# Output of a DFT surrogate for known or invented materials (not first-principles results)

cubic Ag1 F6 Fr2 Y1 (Fm-3m) by ML-r2SCAN meta-GGA → electron polaron binding 146 meV
GaAs0.0625P0.9375/In0.875Al0.125As, coherently strained to (001)-oriented GaAs by ML-HSE06 + spin-orbit coupling → estimated first layer's gap 1.63 eV
orthorhombic Cd1 F4 Ni1 (Cmmm) by ML-r2SCAN+U → highest phonon frequency 523 cm-1
FeC (Fm-3m) by ML-r2SCAN meta-GGA → elastic constant (C11) 426 GPa
cubic Mg1 Ra2 S4 (Fd-3m) by ML-r2SCAN meta-GGA → estimated gap slope with log volume -0.06 eV
Ga12Fe11Co4SnGe10 (P4/mmm) by ML-r2SCAN meta-GGA → lead of parallel spins over the best other order -27 meV per magnetic atom
monoclinic Ga2 Pb5 Sc4 (P2/m) by ML-r2SCAN meta-GGA → interband ε2 (0.5 eV) 76
MgIr2GeP (P4/nmm) by ML-r2SCAN meta-GGA → cohesive energy with spin-orbit coupling 4.87 eV/atom
monoclinic Mn5 Se12 Sn1 (C2/m) by ML-r2SCAN+U+rVV10 → log moment slope with log volume 0.29
triclinic Ag2 Br6 H8 O11 W8 Zn1 (P-1) by ML-r2SCAN+rVV10 → distance to the next valence band 0.048 eV
cubic H6 Li2 Mg1 Pt2 Zn1 Zr1 (F-43m) by ML-r2SCAN meta-GGA → universal anisotropy index 0.77
triclinic Cr1 Li2 Se6 Ti2 (P-1) by ML-r2SCAN meta-GGA → estimated least direct gap 0.41 eV
Ac(100) [Fm-3m] deposited on AlGaAs2(100) [P-4m2] [zincblende (110)] by ML-r2SCAN+rVV10 → interface dipole -1.83 eV
Li4WO5 (P-1) by ML-PBEsol+U → highest polar longitudinal frequency 842 cm-1
monoclinic Au2 Ba1 Sb1 Se2 Te2 (Pm) by ML-r2SCAN+rVV10 → net moment 0.000 μB per atom
triclinic Co1 Rh2 Te4 (P-1) by ML-r2SCAN meta-GGA → magnetisation 0.007 T